Estimates from a network trained on simulations for known or invented materials (not first-principles results):

[ML-r2SCAN+rVV10 shifted to the HSE06 gap] FrCuAg2S2 (C2/m): refractive index in the long-wavelength limit = 2.19
[ML-r2SCAN+rVV10 shifted to the HSE06 gap] Ca3SbAs (P21/c): refractive index in the long-wavelength limit = 2.94